Estimates for ideal, clean interfaces

Calculations on R-3m LiPb(11-20) on P42/mnm GeO2(100) with ML-estimated r2SCAN+rVV10 (remark: this method failed a lab check: work of separation) yield a work of separation of 0.9 J/m².

Calculations on antimony(0001) (R-3m)/lanthanum aluminate (01-12) (R-3c) with ML-estimated r2SCAN+rVV10 (remark: this method failed a lab check: work of separation) yield a work of separation of 0.6 J/m².